Every entry in this file is a machine-learned estimate of what the listed functional would return, not a calculated or measured result. Some random noise has been added.

[ML-r2SCAN] The interfacial work of separation for the TiN(001)/Ta3N5(110) (pseudobrookite type) interface after the addition of chlorine at 11.6 atoms per nm² (remark: not checked against measurements) is 0.3 J m⁻².
Using ML-r²SCAN+rVV10, we find that the relaxed adhesion energy (work per area to split the interface, minimized over which surface keeps the impurity) for Si-terminated La2SiO5(010) (X1 oxyorthosilicate type) covered first with oxygen at 4.8 atoms per nm² and then with Rh(111) (remark: this method failed a lab check: a work of adhesion's change between two substrates) is about 1.3 J m⁻².
Result for the interface between Cu(111) and Ti-terminated TiB2(0001) (aluminium diboride type) containing 2.8 atoms of boron per square nanometre (remark: not checked against measurements), ML-r2SCAN level, relaxed work of separation (impurity left on the energetically preferred surface): 3.69 J m⁻².
Result for the CuPd(110)-on-Hf-terminated SrHfO3(101) (orthorhombic perovskite type) interface carrying 1.1e15 atoms/cm² of carbon (remark: this method failed a lab check: a work of adhesion's change between two substrates), ML-r²SCAN+rVV10 level, work of separation: 0.87 J m⁻².
Density functional theory with ML-r²SCAN+rVV10 puts the relaxed work of separation for the Co(0001)/Y2SiO5(001) (X2 oxyorthosilicate type) stack with 0.29 ML of fluorine between the layers (remark: this method failed a lab check: a work of adhesion's change between two substrates) at 1.2 J m⁻².
Based on ML-r²SCAN+rVV10, the interfacial work of separation for an interface holding sulfur at an areal density of 5.7 nm^-2 between Cu(001) and HfO2(-111) (baddeleyite structure) (remark: this method failed a lab check: a work of adhesion's change between two substrates) is estimated at 0.61 J m⁻².
ML-r2SCAN puts the relaxed separation work (lower of the values for leaving the impurity on the film or on the substrate) for a film of Bi(0001) on GaN(10-10) (wurtzite type) with chlorine impurities at 9.1e14 cm⁻² at the interface (remark: not checked against measurements) at 0.6 J m⁻².
We report the ML-r²SCAN+rVV10 work of separation for Pt(111) deposited over 5.6e14 chromium atoms per square centimetre on GeO2(110) (rutile structure) (remark: this method failed a lab check: a work of adhesion's change between two substrates) as 1.68 J m⁻².
